Calculated results with some random noise added

diamond cubic elemental silicon, Pt–As defect pair (Pt_Si–As_Si) | approximate HSE06 | transition level below conduction band (+1/0) 0.5 eV
garnet Y3Al5O12 (space group Ia-3d, #230), In_i migration, q=+3 | approximate r²SCAN | migration barrier (in all three dimensions) 1.86 eV
molybdenite (moly disulfide) (space group P6_3/mmc, #194), Se–F defect pair (Se_S–F_S) | approximate HSE06 (remark: F_S–Se_S(-1) has its parts in two layers) | binding energy (positive if they attract) (Fermi level at the conduction band's bottom) 0.01 eV
wurtzite GaN (space group P63mc), B on Ga's site next to interstitial N | approximate HSE06 | binding energy (positive if they attract) (Fermi level at mid-gap) 1.08 eV
cubic diindium trioxide, C–C defect pair (C_O–C_O) | approximate HSE06 (remark: C_O–C_O(+6) may not be converged; a level of C_O–C_O may be missing) | transition level above valence band (+6/+4) 0.47 eV
rutile germanium(IV) oxide (space group P4_2/mnm, #136), Al–Al defect pair (Al_Ge–Al_Ge) | approximate HSE06 | binding energy (positive if they attract) (Al_Ge(-1) + Al_Ge(-1) → Al_Ge–Al_Ge(-2)) 0.45 eV
ordered Hf0.5Zr0.5O2 (space group Pc, #7), vacancy–Al defect pair (Va_O–Al_Zr), compositionally ordered alloy | approximate HSE06 | transition level above valence band (-1/-3) 5.5 eV
periclase (magnesium monoxide), N–Ga defect pair (N_O–Ga_Mg) | approximate HSE06 | binding energy (positive if they attract) (Ga_Mg(+1) + N_O(-1) → Ga_Mg–N_O(0)) 1.14 eV
2H-WSe2 (space group P63/mmc), Cl on Se's site next to O on Se's site | approximate HSE06 | binding energy (positive if they attract) (Cl_Se(+1) + O_Se(0) → Cl_Se–O_Se(+1)) 0.16 eV
wurtzite aluminium nitride, Y–Li defect pair (Y_Al–Li_Al) | approximate HSE06 (remark: the host may rearrange around Li_Al–Y_Al(+2); the host may rearrange around Li_Al–Y_Al(+1)) | transition level above valence band (+2/+1) -0.03 eV
boron nitride (space group F-43m, #216), vacancy–O defect pair (Va_N–O_N) | approximate HSE06 (remark: O_N–v_N can rearrange into a lower defect) | transition level above valence band (+2/0) 3.28 eV
3C-carborundum (space group F-43m, #216), Au_i migration, q=+1 | approximate r²SCAN | migration barrier (in all three dimensions) 1.67 eV
monoclinic hafnium(IV) oxide (space group P2_1/c, #14), F_i migration, q=+1 | approximate HSE06 (remark: The r2SCAN search in 96 sites also met a path whose top is at only about 1.8 eV; At the highest saddle the closed shell isn't the lowest electronic state; If the spin changes on the way, to 2 unpaired electrons, the barrier in r2SCAN could be as low as 1.86 eV; If the spin changes on the way, to 2 unpaired electrons, the barrier in HSE06 could be as low as 2.31 eV) | migration barrier (within the (1 0 0) plane) 3.22 eV
zinc-blende cadmium(II) telluride (space group F-43m, #216), Cl_i migration, q=+1 | approximate r²SCAN | migration barrier (in all three dimensions) 0.44 eV
sapphire (aluminum(III) oxide), Zn–Zn defect pair (Zn_Al–Zn_Al) | approximate HSE06 | transition level above valence band (+1/0) 0.48 eV
rutile tin(IV) oxide, Sb–Ga defect pair (Sb_Sn–Ga_Sn) | approximate HSE06 | binding energy (positive if they attract) (Fermi level at the valence band's top) -0.52 eV